## non-crystalline Ti–Ga–Al–Ta–O (13.5 at.% Ti, 12.1 at.% Ga, 5.7 at.% Al, 4.3 at.% Ta and 64.4 at.% O)
ML-r²SCAN results
remark: a learned potential made the glass
formation energy: -2.7 eV/atom

## non-crystalline Hf–Zr–Si–O (22.3 at.% Hf, 6 at.% Zr, 5 at.% Si and 66.7 at.% O)
ML-r2SCAN+rVV10 results
remark: a learned potential made the glass
Young's modulus: 134 GPa